A fitted model's guesses for real and hypothetical materials

ML-r2SCAN+rVV10 predicts that monoclinic CsLi2PaS4 (C2/m, No. 12) has an electron band mass of 12 mₑ.

ML-r2SCAN+U predicts that monoclinic O4V2Zn (C2/c, No. 15) has an electron band mass of 11 mₑ.

ML-r2SCAN+rVV10 predicts that rhombohedral S3Sc2 (R-3m, No. 166) has an electron band mass of 0.8 mₑ.

ML-r2SCAN+U gives monoclinic Al6LaO12 (Cm, No. 8) an electron band mass of 9 mₑ.

ML-r²SCAN gives triclinic As2RhSi3 (P1, No. 1) an electron band mass of 0.3 mₑ.

ML-r²SCAN predicts that monoclinic Ca3CdLi3P17Sn (C2, No. 5) has an electron band mass of 0.7 mₑ.

ML-r2SCAN+U+rVV10 gives hexagonal F5FeMo3O5Pb (P6_3mc, No. 186) an electron band mass of 15 mₑ.

ML-r²SCAN predicts that orthorhombic Be3Mg4O16Sr9 (Immm, No. 71) has an electron band mass of 0.6 mₑ.

ML-r2SCAN+U predicts that orthorhombic AlAs2Fe4Li2O12 (Fdd2, No. 43) has an electron band mass of 1.8 mₑ.

ML-r²SCAN gives K3Ca2PaO6 (C2/m) an electron band mass of 21 mₑ.

ML-r²SCAN gives orthorhombic As2CaCdO7 (Imma, No. 74) an electron band mass of 0.3 mₑ.

ML-r2SCAN+rVV10 gives orthorhombic Ga2SrTe4 (Fddd, No. 70) an electron band mass of 0.3 mₑ.

ML-r²SCAN gives trigonal BaCu4La2P2Rb2Se12 (P3_121, No. 152) an electron band mass of 0.6 mₑ.

ML-r²SCAN predicts that triclinic Ag4Co2Ge2RbS16V5 (P-1, No. 2) has an electron band mass of 10 mₑ.

ML-r2SCAN+rVV10 predicts that triclinic C16H13N3Se (P-1, No. 2) has an electron band mass of 5 mₑ.

ML-r2SCAN+rVV10 predicts that Cs2RbTl2Cl9 (P321) has an electron band mass of 0.6 mₑ.